Neural-network predictions for real and hypothetical materials.

TiSi₂(111) [Fddd] contact to LaScO₃(111)
functional: ML-r2SCAN+rVV10 with HSE06 band edges
remark: this method failed a lab check
electron barrier: 2.24 eV

Ta₂Si(101) contact to Zr₃GeO₈(001)
functional: ML-r2SCAN+rVV10 with HSE06 band edges
remark: this method failed a lab check
electron barrier: 1.45 eV

TaTe₄(100) contact to SrGa₄O₇(100)
functional: ML-r2SCAN+rVV10 with HSE06 band edges
remark: this method failed a lab check
electron barrier: 1.86 eV

Ti₂AlC(0001) contact to MgGeAs₂(110)
functional: ML-r2SCAN+rVV10 with HSE06 band edges
remark: this method failed a lab check
electron barrier: 0.52 eV

Ag(110) contact to MgF₂(100)
functional: ML-r2SCAN+rVV10 with HSE06 band edges
remark: this method failed a lab check
electron barrier: 2.12 eV

Ta(110) contact to Y₂S₃(101̄)
functional: ML-r2SCAN+rVV10 with HSE06 band edges
remark: this method failed a lab check
electron barrier: 0.07 eV

HoTe(100) contact to RbBr(110)
functional: ML-r2SCAN+rVV10 with HSE06 band edges
remark: this method failed a lab check; 4f levels left out
electron barrier: 0.78 eV

HfN(100) contact to BAs(111)A, lattice match 3
functional: ML-r2SCAN+rVV10 with HSE06 band edges
remark: this method failed a lab check
electron barrier: 1.49 eV

Gd₂BiO₂(001) contact to La₂Hf₂O₇(110)
functional: ML-r2SCAN+rVV10 with HSE06 band edges
remark: this method failed a lab check; 4f levels left out
electron barrier: 1.67 eV

Ti₂GaC(0001) contact to BaHI(001)
functional: ML-r2SCAN+rVV10 with HSE06 band edges
remark: this method failed a lab check
electron barrier: 0.55 eV

ZrTe₅(010) contact to MgCl₂(0001)
functional: ML-r2SCAN+rVV10 with HSE06 band edges
remark: this method failed a lab check
electron barrier: 2.63 eV

Mo₂GaC(0001) contact to Cu₃AsS₄(110)
functional: ML-r2SCAN+rVV10 with HSE06 band edges
remark: this method failed a lab check
electron barrier: 0.41 eV

P-6m2 MoP(10-11) on Fddd BaAu2P4(011)
functional: ML-r2SCAN+rVV10 with HSE06 band edges
remark: this method failed a lab check
electron barrier: 0.41 eV

WN(0001) contact to ZnSnF₆(011̄2)
functional: ML-r2SCAN+rVV10 with HSE06 band edges
remark: this method failed a lab check
electron barrier: 0.73 eV

I41md TaAs(001) on P63/mmc MoSe2(0001)
functional: ML-r2SCAN+rVV10 with HSE06 band edges
remark: this method failed a lab check
electron barrier: 0.58 eV

Pnma IrSi(010) on R3m MoS2(0001)
functional: ML-r2SCAN+rVV10 with HSE06 band edges
remark: this method failed a lab check
electron barrier: 0.55 eV

Ir(110) contact to Rb₂CaH₄(001)
functional: ML-r2SCAN+rVV10 with HSE06 band edges
remark: this method failed a lab check
electron barrier: 0.64 eV

Pd₃S(001) contact to SrCN₂(112̄0), lattice match 3
functional: ML-r2SCAN+rVV10 with HSE06 band edges
remark: this method failed a lab check
electron barrier: 2.62 eV

P63/mmc Hf(0001) on R-3m RbLuS2(0001)
functional: ML-r2SCAN+rVV10 with HSE06 band edges
remark: this method failed a lab check
electron barrier: 3.06 eV

TaN(101̄0) [P6̄m2] contact to InGaO₃(101̄2)
functional: ML-r2SCAN+rVV10 with HSE06 band edges
remark: this method failed a lab check
electron barrier: -0.08 eV

Pd₄S(100) contact to SrO(100)
functional: ML-r2SCAN+rVV10 with HSE06 band edges
remark: this method failed a lab check
electron barrier: 2.51 eV

Ru(0001) contact to Ba₂ZrS₄(001)
functional: ML-r2SCAN+rVV10 with HSE06 band edges
remark: this method failed a lab check
electron barrier: -0.88 eV

P42/mnm RuO2(101) on Fm-3m Na2O(111)
functional: ML-r2SCAN+rVV10 with HSE06 band edges
remark: this method failed a lab check
electron barrier: 2.84 eV

Nb₃Te(100) contact to cubic Al₂O₃(110)
functional: ML-r2SCAN+rVV10 with HSE06 band edges
remark: this method failed a lab check
electron barrier: 2.91 eV

Al(110) contact to CaCN₂(112̄0), lattice match 2
functional: ML-r2SCAN+rVV10 with HSE06 band edges
remark: this method failed a lab check
electron barrier: 1.72 eV

CuAu(110) contact to CuInO₂(112̄0), lattice match 2
functional: ML-r2SCAN+rVV10 with HSE06 band edges
remark: this method failed a lab check
electron barrier: 0.57 eV

NiTe₂(0001) contact to BaSe(100)
functional: ML-r2SCAN+rVV10 with HSE06 band edges
remark: this method failed a lab check
electron barrier: 1.86 eV

TiN(100) contact to Li₂PdO₂(011)
functional: ML-r2SCAN+rVV10 with HSE06 band edges
remark: this method failed a lab check
electron barrier: 0.72 eV

Hf₃Te₂(001) contact to Ga₄GeO₈(201̄)
functional: ML-r2SCAN+rVV10 with HSE06 band edges
remark: this method failed a lab check
electron barrier: -0.20 eV

Ni₃B(010) contact to rhombohedral InSe(0001)
functional: ML-r2SCAN+rVV10 with HSE06 band edges
remark: this method failed a lab check
electron barrier: 0.30 eV

TiSi₂(001) [Cmcm] contact to Ba₂ZnN₂(001)
functional: ML-r2SCAN+rVV10 with HSE06 band edges
remark: this method failed a lab check
electron barrier: 0.80 eV

P42/mnm CoGa3(001) on Pnma SrCaSn(100), fit 3
functional: ML-r2SCAN+rVV10 with HSE06 band edges
remark: this method failed a lab check
electron barrier: 0.39 eV